Within ML-r2SCAN, Ni2YSr3O9 (No. 164) is found to have a bulk modulus B of 144 GPa. Within ML-r2SCAN, AgIn9Zn2S16 (No. 63) is found to have a bulk modulus B of 71 GPa. Within ML-r2SCAN, Ag4Ca2GeP3 (No. 115) is found to have a bulk modulus B of 78 GPa. Within ML-r2SCAN, AuCuFe4La2 (No. 38) is found to have a bulk modulus B of 82 GPa. Within ML-r2SCAN, Pd4NbV (No. 123) is found to have a bulk modulus B of 185 GPa. NaCaSi2H2As3O12 (No. 10) was studied in ML-r2SCAN+U, where its bulk modulus B equals 44 GPa. Sn2ZnIr2RhY3 (No. 38) was studied in ML-r2SCAN, where its bulk modulus B equals 120 GPa. Within ML-r2SCAN, MnHfGe2N4 (No. 4) is found to have a bulk modulus B of 115 GPa. Mo5Ni (No. 65) was studied in ML-r2SCAN, where its bulk modulus B equals 266 GPa. Sc3S4 (No. 216) was studied in ML-r2SCAN, where its bulk modulus B equals 72 GPa. Sn2Cu2Co3Fe4GeO15 (No. 2) was studied in ML-r2SCAN+U, where its bulk modulus B equals 158 GPa. Within ML-r2SCAN, K3AlAsO4 (P63/m) is found to have a bulk modulus B of 34 GPa. Ac10AsS8NO4 (C2/c) was studied in ML-r2SCAN, where its bulk modulus B equals 67 GPa. Within ML-r2SCAN, Sc3CBi (No. 63) is found to have a bulk modulus B of 87 GPa. Within ML-r2SCAN+rVV10, In3Te2SeCl3 (No. 14) is found to have a bulk modulus B of 18 GPa. BaNiMo2O8 (P-3m1) was studied in ML-r2SCAN, where its bulk modulus B equals 58 GPa. Within ML-r2SCAN, LaSbPdSi3 (Fmmm) is found to have a bulk modulus B of 88 GPa. Within ML-r2SCAN, AlLiPt2Pd2Ti2 (No. 115) is found to have a bulk modulus B of 174 GPa. Within ML-r2SCAN, SnHgCu2Se2Te2 (No. 5) is found to have a bulk modulus B of 55 GPa. Zn3Sc2MgNa2Se8 (No. 7) was studied in ML-r2SCAN+rVV10, where its bulk modulus B equals 44 GPa. Within ML-r2SCAN, AgSc5S8 (No. 82) is found to have a bulk modulus B of 76 GPa. Cu4WIr (No. 216) was studied in ML-r2SCAN, where its bulk modulus B equals 243 GPa. Within ML-r2SCAN, Cr4Nb2C3 (No. 11) is found to have a bulk modulus B of 194 GPa. Al2GaMn (No. 136) was studied in ML-r2SCAN, where its bulk modulus B equals 88 GPa. NiLaCa (No. 123) was studied in ML-r2SCAN, where its bulk modulus B equals 34 GPa. Ti3Bi2La2O12 (No. 41) was studied in ML-r2SCAN, where its bulk modulus B equals 115 GPa. Within ML-r2SCAN, W2Na3Ga5Co5 (P-6m2) is found to have a bulk modulus B of 62 GPa. La4Bi6O15 (C2/c) was studied in ML-r2SCAN, where its bulk modulus B equals 60 GPa. TbKO2 (No. 62) was studied in ML-r2SCAN, where its bulk modulus B equals 82 GPa. Ir2LaSi2C (No. 139) was studied in ML-r2SCAN, where its bulk modulus B equals 197 GPa. Within ML-r2SCAN, La2Bi4O9 (No. 165) is found to have a bulk modulus B of 96 GPa. Zn3Ru2Ca (No. 191) was studied in ML-r2SCAN, where its bulk modulus B equals 117 GPa.